Estimates for ideal, clean interfaces

According to estimated r²SCAN+rVV10, a cubic Pb (100)/orthorhombic MoGe₂ (101) junction has a work of separation of 1.85 J/m².
At the estimated r²SCAN+rVV10 level, a cubic LuMg (111)/tetragonal FeNi (101) junction shows a work of separation of 3.04 J/m².